| Compound | Space group | Case | Method | E_surf [J m-2] |
|---|---|---|---|---|
| Sn3Bi2Se | P-3m1 | (10-12) surface | ML-r2SCAN+rVV10 | 0.43 |
| La₄P₂Se(011̄2) surface | R3̄m | - | ML-r2SCAN+rVV10 | 0.81 |
| Ta6WMnPd8As8 | F-43m | (111) surface | ML-r2SCAN | 1.39 |
| Ta₃Al₂C(210) surface | P4₁32 | - | ML-r2SCAN | 2.69 |
| BGe₂(103) surface | Imma | - | ML-r2SCAN | 1.14 |
| Li₂Cd₂HgH₁₈Ir₃Rh(001) surface | Cm | - | ML-r2SCAN+rVV10 | 0.42 |
| HfNb₂N₂(001) surface | Fddd | - | ML-r2SCAN | 2.01 |
| Ba₄HfO₆(101̄1) surface | R3̄c | - | ML-r2SCAN | 0.81 |
| CsBeCrSe₃(010) surface | Cmcm | - | ML-r2SCAN+rVV10 | 0.33 |
| SrPr₂Th₂Zr₂UO₁₅(011̄5) surface | R3̄m | - | ML-r2SCAN | 0.98 |
| FeScO₃(0001) surface | P6₃/mmc | - | ML-r2SCAN+U | 1.33 |
| KLiZn₂As₂(011̄1) surface | P3̄m1 | - | ML-r2SCAN+rVV10 | 0.58 |